Wherever a method is named below, the value is a machine-learned estimate of what it would give, not a calculation or measurement. Some random noise has been added.

If ML-estimated r2SCAN is used for C at an interstitial site at the interface between Sb (arsenic type) and Si(001) (remark: an idealized interface), the resulting best-site segregation energy (interface minus semiconductor interior) is -1.0 eV.
Entry for the Al(111)/Ti-ended Ti5Si3(0001) (Mn5Si3 structure) stack with C at an areal density of 8.4 nm^-2 between the layers (remark: not checked against measurements): ML-estimated r2SCAN work of separation = 2.47 J/m².
The interface segregation energy (referenced to the dopant inside the semiconductor, negative if the best interface site attracts it) that ML-estimated r2SCAN assigns to one Te atom in place of a host Si atom at the junction of IrGa and Si(111) (remark: an idealized interface) is -2.3 eV.
Using ML-estimated r2SCAN, we find that the relaxed adhesion energy (work per area to split the interface, minimized over which surface keeps the impurity) for Cr(110) deposited over 6.3 atoms/nm² of S on MgO(001) (rock salt structure) (remark: not checked against measurements) is about 0.19 J/m².
With ML-estimated HSE06, the pair binding energy (neutral charge states, negative if unbound) for the nearest-neighbour configuration of the N_i defect and the Zn-on-Si substitution in Si is 1.6 eV.
Within ML-estimated HSE06, the binding energy for the nearest-neighbour pair of substitutional Br on the P site and an extra Nb atom between lattice sites in GaP (remark: all defects neutral) comes to 0.93 eV.
For reference, the ML-estimated HSE06 binding energy (cost of moving the two defects far apart, all species neutral) for a defect pair in silicon with O at an interstitial site next to the Cl-on-Si substitution is 1.4 eV.
The table lists the ML-estimated HSE06 pairing energy (isolated neutral defects minus neutral pair, positive if bound) for a single Pt atom replacing Y directly beside the Nb_Y substitutional defect in Y2O3 as about 1.8 eV.
In ML-estimated r2SCAN, the relaxed separation work associated with the Fe(110)/Sn-ended Zr2SnC(0001) (211 MAX structure) interface after the addition of S at a dose of 8.0e14 cm^-2 (remark: not checked against measurements) is 0.08 J/m2.
For reference, the ML-estimated r2SCAN relaxed separation work for the Cu(001)/V-ended 211 MAX-type V2AlC(0001) interface with 6.0e14 atoms/cm² of C (remark: not checked against measurements) is 3.70 J/m².
The segregation energy (minimum dopant energy over interface sites minus its energy within the semiconductor) obtained with ML-estimated r2SCAN for one Pd atom in an interstitial position at the interface that Si(001) forms with Ta2B (remark: an idealized interface) is about -1.8 eV.
The ML-estimated HSE06 defect-defect binding energy for a pair of adjacent defects in SnO (P4/nmm) comprising interstitial Co and Ag occupying one Sn site (remark: all defects neutral) is 1.6 eV.
Evaluating the pair stabilization energy (energy saved by combining two neutral defects into a neutral complex) for a defect pair in germanium with an interstitial Ta atom next to interstitial Mn with ML-estimated HSE06 gives 1.9 eV.
Our ML-estimated HSE06 estimate of the pair binding energy for the Ag_i defect adjacent to substitutional N on the O site in SiO2 (remark: all defects neutral) is 5.4 eV.
Going by ML-estimated HSE06, the binding energy (neutral pair relative to its separate neutral parts, positive if bound) for AlAs containing Ca occupying one Al site and the Mn_i defect as nearest neighbours should be 1.8 eV.
With exchange and correlation described by ML-estimated HSE06, the pair binding energy (neutral charge states, negative if unbound) for the 1NN complex of Cd substituting for Ge with one C atom in an interstitial position in SiGe is about 1.8 eV.
